Ca3TaNi7Ge9C2 (space group #166), (11-20) face; ML-r2SCAN; surface energy γ 1.20 J/m2
Fm-3m LaS(100) on top of Pm-3m TbMg(100); ML-r²SCAN+rVV10 (remark: this method failed a lab check); interfacial work of separation 1.27 J/m2
Ag2ZnGeTe3S (space group #8); an ML model of an optimally tuned hybrid; predicted electronic band gap 0.68 eV
amorphous Bi–O–N (44.6 at.% Bi, 32.1 at.% O and 23.2 at.% N); ML-r²SCAN+rVV10 (remark: a learned potential made the glass); ρ 7.97 g/cm3